| Crystal | Space group | Case | Theory | Result |
|---|---|---|---|---|
| In2V2O7 | I41md | - | ML-r2SCAN+U | estimated band-gap energy 0.83 eV |
| Lu2W3O12 | R-3c | (01-12) surface | ML-r²SCAN | ionization potential (IP) 8.37 eV |